Q: What does ML-r2SCAN meta-GGA give for the (301) surface of Mn8Ir [I4/mmm]?
A: The electron work function is 4.53 eV.

Task: estimate the ML-r2SCAN meta-GGA result for a dilute Te solute in Cr [Im-3m].
Answer: heat of solution ΔH_sol from the pure element 2.24 eV

Q: What does ML-r2SCAN+rVV10 give for IrSe2O6 [C2/m]?
A: The bulk elastic modulus is 45.6 GPa.

Task: estimate the ML-RPBE result for the (101) surface of CuBe3 [P-4m2].
Answer: ΔE_H (RPBE) -0.57 eV

Q: What does ML-DFT (PBEsol) give for V6NiRu5 [Immm]?
A: The ρ(300 K) is 60 uOhm cm.

Task: estimate the ML-r2SCAN+rVV10 result for a cubic CoGa(110)/cubic Ge(111) stack (remark: this method failed a lab check).
Answer: ideal work of separation 2.22 J/m^2

Q: What does ML-r2SCAN with hybrid band edges give for the amorphous BeZnO2–AlGaAs2 interface (remark: a learned potential made the glass; this method failed a lab check)?
A: The electron barrier height is 0.18 eV.

Task: estimate the ML-r2SCAN+rVV10 result for Na(110) on TiO2(110) (brookite type) (remark: this method failed a lab check).
Answer: ideal work of separation 1.36 J/m^2